Estimated by a model fitted to DFT

Q: What does estimated r2SCAN+rVV10 give for P-6m2 ZrTe(11-20) on Fm-3m PtIn2(111)?
A: The ideal work of separation is 1.25 J/m².

Q: What does estimated r2SCAN+rVV10 give for a PtCoO$_2$(0001)/GaSb(110) junction (remark: this method failed a lab check: work of separation)?
A: The ideal work of separation is 3.74 J/m².

Q: What does estimated r2SCAN+rVV10 give for a TaAs(001)/Cr(100) junction?
A: The ideal work of separation is 3.97 J/m².

Q: What does estimated r2SCAN+rVV10 give for P-3m1 Co2AlSi2(11-20) on P4/mcc NbTe4(110)?
A: The ideal work of separation is 1.17 J/m².

Task: estimate the estimated r2SCAN+rVV10 result for an Al(111)/InSe(0001) (P$\bar{6}$m2) junction (remark: this method failed a lab check: work of separation).
Answer: ideal work of separation 0.37 J/m²

Q: What does estimated r2SCAN+rVV10 give for a Zn(0001)/Mo$_3$Ga(110) junction?
A: The ideal work of separation is 3.98 J/m².

Q: What does estimated r2SCAN+rVV10 give for a Pt$_3$Sn(111) coating on W$_2$B(101) (remark: this method has passed no lab check, and failed one on pairs that react)?
A: The ideal work of separation is 4.18 J/m².

Task: estimate the estimated r2SCAN+rVV10 result for Pnna GeAsSe(001) on P42/nmc ZrO2(001).
Answer: ideal work of separation 0.46 J/m²

Q: What does estimated r2SCAN+rVV10 give for P6/mmm YCu5(0001) on Fddd TiGe2(001)?
A: The ideal work of separation is 3.17 J/m².

Task: estimate the estimated r2SCAN+rVV10 result for a δ-NbN(100)/Ni$_3$P(100) junction.
Answer: ideal work of separation 3.01 J/m²

Task: estimate the estimated r2SCAN+rVV10 result for a BeS(100)/ZrGeO$_4$(001) junction.
Answer: ideal work of separation 2.04 J/m²

Q: What does estimated r2SCAN+rVV10 give for a Ba$_2$HfS$_4$(001)/BAs(110) junction?
A: The ideal work of separation is 0.7 J/m².

Task: estimate the estimated r2SCAN+rVV10 result for Pmmn Cu3Al(021) on P4/mmm TiAl(101).
Answer: ideal work of separation 3.36 J/m²

Q: What does estimated r2SCAN+rVV10 give for a Ru(10$\bar{1}$0)/PtF$_4$(110) junction (remark: this method failed a lab check: work of separation)?
A: The ideal work of separation is 2.35 J/m².

Task: estimate the estimated r2SCAN+rVV10 result for a Ta$_2$C(10$\bar{1}$0)/Zr$_2$Se(010) junction.
Answer: ideal work of separation 4.44 J/m²

Q: What does estimated r2SCAN+rVV10 give for a VFeSb(110)/KZnF$_3$(110) junction?
A: The ideal work of separation is 1.33 J/m².

Task: estimate the estimated r2SCAN+rVV10 result for Fm-3m Pt(111) on Cmcm FeAl6(001).
Answer: ideal work of separation 5 J/m²

Q: What does estimated r2SCAN+rVV10 give for a tetragonal PbTiO$_3$(210)/SnO(001) junction?
A: The ideal work of separation is 0.56 J/m².

Q: What does estimated r2SCAN+rVV10 give for a Rh(111) coating on TiC(110) (remark: this method has passed no lab check, and failed one on pairs that react)?
A: The ideal work of separation is 5.11 J/m².

Task: estimate the estimated r2SCAN+rVV10 result for a Cr$_3$C(001)/YAg(100) junction.
Answer: ideal work of separation 3.58 J/m²

Q: What does estimated r2SCAN+rVV10 give for I4/mcm Ta2B(001) on Pnma CsPbBr3(010) (remark: this method failed a lab check: work of separation)?
A: The ideal work of separation is 1.56 J/m².

Task: estimate the estimated r2SCAN+rVV10 result for Pnma BaI2(101) on P2/c ScTaO4(010).
Answer: ideal work of separation 0.63 J/m²

Task: estimate the estimated r2SCAN+rVV10 result for CuAu(101) on BaO(001) (rock salt structure) (remark: this method failed a lab check: a work of adhesion's change between two substrates).
Answer: ideal work of separation 0.85 J/m²

Task: estimate the estimated r2SCAN+rVV10 result for a TiW(100) [bcc (100)]/K(110) junction.
Answer: ideal work of separation 0.84 J/m²

Q: What does estimated r2SCAN+rVV10 give for a TiSi$_2$(010) (Cmcm)/BaTe(100) junction (remark: this method failed a lab check: work of separation)?
A: The ideal work of separation is 0.97 J/m².

Task: estimate the estimated r2SCAN+rVV10 result for an AcH$_2$(111)/RuO$_2$(101) junction.
Answer: ideal work of separation 3.51 J/m²

Q: What does estimated r2SCAN+rVV10 give for Fd-3m NdMg2(100) on F-43m CdSe(100) (remark: this method failed a lab check: work of separation)?
A: The ideal work of separation is 2.22 J/m².

Q: What does estimated r2SCAN+rVV10 give for a NiAl(110)/Co$_3$O$_4$(110) junction (remark: this method failed a lab check: work of separation)?
A: The ideal work of separation is 2.27 J/m².

Task: estimate the estimated r2SCAN+rVV10 result for a CuTe(001)/BaSnO$_3$(110) junction (remark: this method failed a lab check: work of separation).
Answer: ideal work of separation 0.38 J/m²

Task: estimate the estimated r2SCAN+rVV10 result for a Ba$_3$SnO(110)/AlGaN$_2$(100) [wurtzite (11-20)] junction (remark: this method failed a lab check: work of separation).
Answer: ideal work of separation 1.07 J/m²

Q: What does estimated r2SCAN+rVV10 give for a Sr$_3$SnO(110)/tetragonal ZrO$_2$(100) junction (remark: this method failed a lab check: work of separation)?
A: The ideal work of separation is 1.29 J/m².

Q: What does estimated r2SCAN+rVV10 give for a NbAs$_2$(20$\bar{1}$)/TaB(010) junction?
A: The ideal work of separation is 3.84 J/m².